Neural-network predictions (not simulated directly):

LaZn$_3$As$_3$(100) (No. 62) was studied in ML-RPBE, where its adsorption energy of H by RPBE equals 0.72 eV.

Mg$_3$H$_5$(001) (No. 12) was studied in ML-RPBE, where its adsorption energy of N by RPBE equals 0.62 eV.

The (001) surface of NaSn3Se6 (I4/m) was studied in an ML model of the study of adsorption in HSE06 (starting from r2SCAN's structures), where its adsorption energy of CO by HSE06 equals -0.14 eV.

Within ML-r²SCAN, YbV(AsO$_4$)$_2$(100) (No. 31) is found to have an adsorption energy of H2O by r2SCAN of -1.04 eV.

Within ML-RPBE, Hg$_2$SnP$_2$Se(001) (No. 119) is found to have an adsorption energy of O by RPBE of 1.63 eV.

Within ML-RPBE, the (100) surface of PtBe2Se3 (Cmc21) is found to have an adsorption energy of N by RPBE of 1.52 eV.

Within an ML model of the study of adsorption in HSE06+D4 (starting from r2SCAN's structures), Nd$_6$Mg$_3$Zn$_2$Ga$_9$Ni$_4$(023) (No. 63) is found to have an adsorption energy of Cl by HSE06+D4 of -2.62 eV.

The (010) surface of Ta5MoTe4 (Cmmm) was studied in ML-r²SCAN, where its adsorption energy of N by r2SCAN equals 1.04 eV.

Within ML-r²SCAN, PmNi$_5$Bi(331) (No. 219) is found to have an adsorption energy of H by r2SCAN of -0.90 eV.

Within ML-RPBE, Co$_5$Ag$_3$(110) (No. 65) is found to have an adsorption energy of Cl by RPBE of -1.01 eV.

Within ML-RPBE, Gd$_2$InSn$_2$Hg$_2$Pd$_9$Au$_4$(010) (No. 25) is found to have an adsorption energy of OH by RPBE of 0.25 eV.

Within an ML model of the study of adsorption in HSE06 (starting from r2SCAN's structures), Ta$_5$Pt$_2$N(001) (No. 140) is found to have an adsorption energy of N by HSE06 of -2.61 eV.

Within ML-r²SCAN, Mg$_6$O$_7$(104) (No. 2) is found to have an adsorption energy of OOH by r2SCAN of 3.97 eV.

Ti$_8$Al$_4$Sn$_3$Sb(001) (No. 129) was studied in ML-BEEF-vdW, on RPBE's structures, where its adsorption energy of F by BEEF-vdW equals -0.56 eV.

Gd$_3$Dy$_3$Te$_2$Se$_2$(001) (No. 11) was studied in ML-r²SCAN, where its adsorption energy of NH3 by r2SCAN equals -1.15 eV.

PdRh(0001) (No. 194) was studied in ML-RPBE, where its adsorption energy of H by RPBE equals -0.32 eV.

AgPtRhS$_2$(010) (No. 36) was studied in ML-RPBE, where its adsorption energy of S by RPBE equals 0.12 eV.

Within ML-RPBE, PaB(0001) (No. 166) is found to have an adsorption energy of H by RPBE of -0.77 eV.

Within ML-r²SCAN, Ag$_{17}$Bi(001) (No. 12) is found to have an adsorption energy of H2O by r2SCAN of -0.35 eV.

Within ML-r²SCAN, the (11-20) surface of SiRu3Al2 (P-3m1) is found to have an adsorption energy of H by r2SCAN of -0.69 eV.

The (001) surface of Sc3SiB5 (Amm2) was studied in an ML model of the study of adsorption in HSE06+D4 (starting from r2SCAN+rVV10's structures), where its adsorption energy of S by HSE06+D4 equals -3.22 eV.

Within an ML model of the study of adsorption in HSE06+D4 (starting from r2SCAN's structures), W$_2$Al(001) (No. 70) is found to have an adsorption energy of S by HSE06+D4 of -3.01 eV.

Ca$_2$Mg$_2$Cu(010) (No. 72) was studied in ML-RPBE, where its adsorption energy of O by RPBE equals -2.34 eV.

Within ML-RPBE, GeAl$_2$Sn$_2$(010) (No. 59) is found to have an adsorption energy of O by RPBE of -0.28 eV.